Within an ML model of a dielectric-dependent hybrid + spin-orbit coupling, the BiScO3–SrSnO3 heterointerface, coherently strained to (001)-oriented K0.5Na0.5TaO3 (remark: this method failed a lab check) is found to have a conduction band lineup (SrSnO3 measured from BiScO3) of -0.50 eV.
Within an ML model of a dielectric-dependent hybrid + spin-orbit coupling, YGa0.75Sc0.25O3/LaAl0.75Ga0.25O3 on YGa0.75Sc0.25O3(001) (remark: this method failed a lab check) is found to have a conduction band lineup (LaAl0.75Ga0.25O3 measured from YGa0.75Sc0.25O3) of -0.69 eV.
Within an ML model of a dielectric-dependent hybrid + spin-orbit coupling, the K0.5Na0.5Ta0.75Nb0.25O3–La0.5Bi0.5Al0.25Lu0.75O3 heterointerface, coherently strained to (001)-oriented LSAT (remark: this method failed a lab check) is found to have a conduction band lineup (La0.5Bi0.5Al0.25Lu0.75O3 measured from K0.5Na0.5Ta0.75Nb0.25O3) of 1.23 eV.
the LaScO3–K0.5Ag0.5TaO3 heterointerface, coherently strained to (001)-oriented SrTiO3 was studied in an ML model of a dielectric-dependent hybrid + spin-orbit coupling (remark: this method failed a lab check), where its conduction band lineup (K0.5Ag0.5TaO3 measured from LaScO3) equals -2.55 eV.